Values estimated by a neural network for materials that may not exist (not simulated directly):

ML-HSE06 hybrid DFT gives melt-quenched amorphous AlTaOx (Al:Ta = 56:44) (remark: a learned potential made the glass) a predicted gap with tail states of 4.91 eV.
ML-r2SCAN meta-GGA predicts that melt-quenched amorphous silicon lanthanum aluminum oxide (La/(Si+La+Al) = 0.12, Al/(Si+La+Al) = 0.09) (remark: a learned potential made the glass) has a predicted gap with tail states of 4.50 eV.
ML-r2SCAN meta-GGA predicts that melt-quenched amorphous Ta-Si-Al-O-N (cation ratio Ta:Si:Al = 52:41:7, N/(N+O) = 0.27) (remark: a learned potential made the glass) has a predicted gap with tail states of 2.56 eV.
ML-r2SCAN meta-GGA gives melt-quenched amorphous Si-La-Al-O-N (cation ratio Si:La:Al = 84:13:3, N/(N+O) = 0.09) (remark: a learned potential made the glass) a predicted gap with tail states of 3.81 eV.
ML-r²SCAN+D3 gives melt-quenched amorphous Sn–Si–As–Te–Se (14 at.% Sn, 15 at.% Si, 15 at.% As, 45 at.% Te and 11 at.% Se) (remark: a learned potential made the glass) a predicted gap without tail states of 1.21 eV.
ML-r2SCAN meta-GGA predicts that melt-quenched amorphous silicon scandium oxide (Sc/(Si+Sc) = 0.16) (remark: a learned potential made the glass) has a predicted gap with tail states of 4.58 eV.
ML-HSE06 hybrid DFT predicts that amorphous Ge32Ga9S59 (remark: a learned potential made the glass) has a predicted gap without tail states of 2.64 eV.
ML-HSE06 hybrid DFT predicts that amorphous Si42S58 (remark: a learned potential made the glass) has a predicted gap without tail states of 3.29 eV.
ML-HSE06 hybrid DFT predicts that amorphous Ge55Ta45 oxynitride with 11% N (remark: a learned potential made the glass) has a predicted gap with tail states of 3.99 eV.
ML-r²SCAN+D3 predicts that melt-quenched amorphous Ge–As–Se (13 at.% Ge, 39 at.% As and 48 at.% Se) (remark: a learned potential made the glass) has a predicted gap without tail states of 1.61 eV.
ML-r2SCAN meta-GGA gives amorphous Si70Ti26Ta4 oxide (remark: a learned potential made the glass) a predicted gap with tail states of 3.56 eV.
ML-HSE06 hybrid DFT predicts that melt-quenched amorphous Si-Al-O-N (cation ratio Si:Al = 64:36, N/(N+O) = 0.21) (remark: a learned potential made the glass) has a predicted gap with tail states of 4.80 eV.
ML-r2SCAN meta-GGA gives melt-quenched amorphous AlSiScOx (Al:Si:Sc = 55:39:6) (remark: a learned potential made the glass) a predicted gap with tail states of 4.38 eV.
ML-HSE06 hybrid DFT predicts that melt-quenched amorphous Y-Si-O-N (cation ratio Y:Si = 85:15, N/(N+O) = 0.23) (remark: a learned potential made the glass) has a predicted gap with tail states of 3.75 eV.
ML-HSE06 hybrid DFT predicts that melt-quenched amorphous Ga–Si–S (3 at.% Ga, 21 at.% Si and 76 at.% S) (remark: a learned potential made the glass) has a predicted gap without tail states of 3.45 eV.
ML-HSE06 hybrid DFT gives melt-quenched amorphous Si-Al-O-N (cation ratio Si:Al = 57:43, N/(N+O) = 0.1) (remark: a learned potential made the glass) a predicted gap with tail states of 4.93 eV.
ML-r²SCAN+D3 gives melt-quenched amorphous Ge–Sb–Se–S (26 at.% Ge, 22 at.% Sb, 35 at.% Se and 17 at.% S) (remark: a learned potential made the glass) a predicted gap without tail states of 1.45 eV.
ML-HSE06 hybrid DFT gives amorphous As61Ti39 oxynitride with 40% N (remark: a learned potential made the glass) a predicted gap with tail states of 2.72 eV.
ML-r²SCAN+D3 predicts that melt-quenched amorphous Ge–Si–Te–Se (5 at.% Ge, 29 at.% Si, 43 at.% Te and 23 at.% Se) (remark: a learned potential made the glass) has a predicted gap without tail states of 1.52 eV.
ML-r2SCAN meta-GGA gives melt-quenched amorphous Mg-Si-Sr-O-N (cation ratio Mg:Si:Sr = 64:26:10, N/(N+O) = 0.21) (remark: a learned potential made the glass) a predicted gap with tail states of 2.90 eV.
ML-HSE06 hybrid DFT predicts that melt-quenched amorphous Ge–As–Te–Se (5 at.% Ge, 15 at.% As, 24 at.% Te and 56 at.% Se) (remark: a learned potential made the glass) has a predicted gap without tail states of 1.79 eV.
ML-HSE06 hybrid DFT predicts that amorphous As22S25Ga13Te31Se9 (remark: a learned potential made the glass) has a predicted gap without tail states of 1.66 eV.
ML-HSE06 hybrid DFT predicts that amorphous Si51Sc31La18 oxide (remark: a learned potential made the glass) has a predicted gap with tail states of 5.69 eV.
ML-HSE06 hybrid DFT predicts that amorphous Si97Mo3 oxynitride with 17% N (remark: a learned potential made the glass) has a predicted gap with tail states of 4.07 eV.
ML-r²SCAN+D3 gives melt-quenched amorphous Ga–Te–Se (22 at.% Ga, 41 at.% Te and 37 at.% Se) (remark: a learned potential made the glass) a predicted gap without tail states of 1.09 eV.
ML-HSE06 hybrid DFT gives melt-quenched amorphous Ge–As–Te–Se (31 at.% Ge, 32 at.% As, 12 at.% Te and 25 at.% Se) (remark: a learned potential made the glass) a predicted gap without tail states of 1.59 eV.
ML-HSE06 hybrid DFT gives amorphous Sb87Sc13 oxide (remark: a learned potential made the glass) a predicted gap with tail states of 3.56 eV.
ML-HSE06 hybrid DFT gives amorphous Si71Al19La5Y5 oxynitride with 28% N (remark: a learned potential made the glass) a predicted gap with tail states of 4.60 eV.
ML-r²SCAN+D3 predicts that melt-quenched amorphous Ga–Se (35 at.% Ga and 65 at.% Se) (remark: a learned potential made the glass) has a predicted gap without tail states of 1.79 eV.
ML-HSE06 hybrid DFT gives amorphous Se17Ge20Sb8S43Te12 (remark: a learned potential made the glass) a predicted gap without tail states of 2.34 eV.
ML-r2SCAN meta-GGA gives melt-quenched amorphous silicon strontium oxide (Sr/(Si+Sr) = 0.12) (remark: a learned potential made the glass) a predicted gap with tail states of 4.45 eV.
ML-r²SCAN+D3 gives melt-quenched amorphous Si–As–Te (12 at.% Si, 10 at.% As and 78 at.% Te) (remark: a learned potential made the glass) a predicted gap without tail states of 1.02 eV.